Machine-learning estimates (not simulated directly).

With ML-r2SCAN+rVV10 with HSE06 band edges, we obtain for Y(0001) bonded to CaSnO₃(001) (orthorhombic perovskite structure) an electron injection barrier of 0.07 eV.
Calculations on the (321) surface of Fe3Ni12H11 (space group Im-3m) with ML-DFT (r2SCAN) yield an electron work function of 4.70 eV.
With ML-r2SCAN+rVV10, we obtain for the (001) surface of tetragonal AlScSb₂ (space group #115) an E_surf of 0.69 J/m^2.
With ML-G0W0 with spin-orbit coupling, we obtain for monoclinic Al₃AsS₃ (space group #8) a predicted Eg of 2.99 eV.